According to ML-r²SCAN+rVV10 shifted to the HSE06 gap, Ag₃As₃Ba₂Se₉ (P1, no. 1) has a Δn(λ → ∞) of 0.264.
According to ML-r²SCAN shifted to the HSE06 gap, BO₃RbSr (P6₃/mmc, no. 194) has a Δn(λ → ∞) of 0.041.
At the ML-r²SCAN shifted to the HSE06 gap level, AgF₇K₃ (Cm, no. 8) shows a Δn(λ → ∞) of 0.200.
According to ML-r²SCAN+U shifted to the HSE06 gap, Ca₂MoO₄ (I4̄m2, no. 119) has a Δn(λ → ∞) of 0.095.
According to ML-r²SCAN shifted to the HSE06 gap, LuO₂Tl (R3̄m, no. 166) has a Δn(λ → ∞) of 0.163.
According to ML-r²SCAN+rVV10 shifted to the HSE06 gap, C₁₃H₁₁CuO₂ (Cc, no. 9) has a Δn(λ → ∞) of 0.229.
At the ML-r²SCAN shifted to the HSE06 gap level, K₃NpO₆Rb₂ (C2/m, no. 12) shows a Δn(λ → ∞) of 0.0142.
According to ML-r²SCAN shifted to the HSE06 gap, AlI₃O₉ (P2₁/c, no. 14) has a Δn(λ → ∞) of 0.122.